Machine-learning estimates, not calculations

With ML-estimated HSE06, we obtain for an interstitial F atom and I at a site normally held by O side by side in α-quartz SiO2 a reaction energy gain for I_O(+1) + F_i(+1) → I_O–F_i(+2) of 1.94 eV.

Calculations on the 0 state of the Te_O-V_O pair in HfO2 (polar orthorhombic) with estimated HSE06 yield a diffusion barrier of 3.76 eV.